- CdCu<sub>2</sub>SiTe<sub>2</sub>Se<sub>2</sub> (Fmm2), at 300 K: ML-r2SCAN+rVV10 lattice thermal conductivity without isotope scattering 3.12 W m-1 K-1
- KTa<sub>0.25</sub>Sb<sub>0.75</sub>O<sub>3</sub>/La<sub>0.5</sub>Bi<sub>0.5</sub>Al<sub>0.25</sub>Lu<sub>0.75</sub>O<sub>3</sub> heterojunction grown on NaNbO<sub>3</sub>(001): an ML model of a dielectric-dependent hybrid+SOC (remark: this method failed a lab check) conduction band offset E<sub>c</sub>(La<sub>0.5</sub>Bi<sub>0.5</sub>Al<sub>0.25</sub>Lu<sub>0.75</sub>O<sub>3</sub>) − E<sub>c</sub>(KTa<sub>0.25</sub>Sb<sub>0.75</sub>O<sub>3</sub>) 2.10 eV
- LiRbSe (P4/nmm): ML-r²SCAN heat of formation -1.40 eV/atom
- Te<sub>3</sub>Pb<sub>7</sub>S<sub>9</sub> (C2/m): ML-r2SCAN+U elastic shear modulus 16.2 GPa
- Ba6SrHf(BO3)6 (P4/mmm): ML-r²SCAN estimated band gap 4.58 eV
- InAs/AlGaSb (Al content 68.75%) heterojunction grown on InP(001): ML-HSE06+SOC (remark: this method failed a lab check) conduction band offset E<sub>c</sub>(Al<sub>0.6875</sub>Ga<sub>0.3125</sub>Sb) − E<sub>c</sub>(InAs) 1.07 eV
- Ca<sub>2</sub>Cr(PS<sub>4</sub>)<sub>2</sub>·2H<sub>2</sub>O (P-1): ML-r2SCAN+U m<sub>e</sub>* 7.2 mₑ
- Bi<sub>2</sub>Ca<sub>7</sub>As<sub>14</sub>Se<sub>42</sub>O<sub>3</sub> (P2<sub>1</sub>): ML-r²SCAN r2SCAN-BTE orientationally averaged lattice thermal conductivity at room temperature in the isotopically pure limit 0.37 W m-1 K-1
- FeBiO<sub>3</sub> (R3c): ML-r2SCAN+U average linear thermal expansion coefficient at room temperature 9.0 10⁻⁶/K
- ScAg<sub>4</sub>Y<sub>3</sub>S<sub>8</sub> (P2<sub>1</sub>): ML-r2SCAN and r2SCAN+rVV10 electronic part of the relative permittivity (ε<sub>el</sub>) 7.13
- Ca2SiO4 (Pnma): ML-r²SCAN ε<sub>∞</sub> (r2SCAN) 2.82
- GaMn<sub>4</sub>V(10-1) slab (C2/m): ML-r²SCAN surface formation energy 1.79 J m-2